Values estimated by a neural network.

When CuGeSb2 in I-42d is calculated with ML-DFT (r2SCAN), the elastic constant (C12) is 58 GPa.
When Ti3Al6SnB4Mo4 in P31m is calculated with ML-DFT (r2SCAN), the elastic constant (C12) is 95 GPa.
We ran ML-r2SCAN+U on V6Sn2As3SO27 in P-1 and found that its elastic constant (C12) is 57 GPa.
We ran ML-r2SCAN+rVV10 on C2H6ClNiTe in P2_1/c and found that its elastic constant (C12) is 10 GPa.
When C12H14N2 in P21 is calculated with ML-DFT (r2SCAN), the elastic constant (C12) is 8 GPa.
When Ni4Cu4Sc in I4/mmm is calculated with ML-DFT (r2SCAN), the elastic constant (C12) is 86 GPa.
When C6H16F2N2O6SU in P-1 is calculated with ML-r2SCAN+rVV10, the elastic constant (C12) is 16 GPa.
We ran ML-DFT (r2SCAN) on ZrCuSi2 in P4/nmm and found that its elastic constant (C12) is 93 GPa.
We ran ML-DFT (r2SCAN) on ThCo4Ge6 in Amm2 and found that its elastic constant (C12) is 91 GPa.
When Mg9Zn2Al in P4/mmm is calculated with ML-DFT (r2SCAN), the elastic constant (C12) is 33 GPa.
We ran ML-DFT (r2SCAN) on YHfBW2C4 in P-3m1 and found that its elastic constant (C12) is 144 GPa.
When Ti2Ge2Zn in P4/mbm is calculated with ML-DFT (r2SCAN), the elastic constant (C12) is 86 GPa.
When Sc2ZrIn in P-3m1 is calculated with ML-DFT (r2SCAN), the elastic constant (C12) is 55 GPa.
We ran ML-r2SCAN+rVV10 on C4H8F2O6Ca2S2 in C2/c and found that its elastic constant (C12) is 24 GPa.
When SrYb6Sc5Cu6Pt3 in Cmmm is calculated with ML-DFT (r2SCAN), the elastic constant (C12) is 45 GPa.
We ran ML-DFT (r2SCAN) on PrCu4Au8 in P312 and found that its elastic constant (C12) is 120 GPa.
When Ac3Se4 in C2/m is calculated with ML-r2SCAN+rVV10, the elastic constant (C12) is 32 GPa.
We ran ML-r2SCAN+rVV10 on C2H6PtCuS in P2_1/c and found that its elastic constant (C12) is 19 GPa.
We ran ML-DFT (r2SCAN) on Sr4IrSn3 in Pmm2 and found that its elastic constant (C12) is 27 GPa.
When CuCaZn3 in Cmcm is calculated with ML-DFT (r2SCAN), the elastic constant (C12) is 50 GPa.
We ran ML-r2SCAN+U on CoTiIn4O12 in C2 and found that its elastic constant (C12) is 120 GPa.
When ScGa7Bi2 in C222_1 is calculated with ML-r2SCAN+rVV10, the elastic constant (C12) is 39 GPa.
We ran ML-DFT (r2SCAN) on GeAuGa in P63mc and found that its elastic constant (C12) is 81 GPa.
When BeGeSbN in Cc is calculated with ML-DFT (r2SCAN), the elastic constant (C12) is 39 GPa.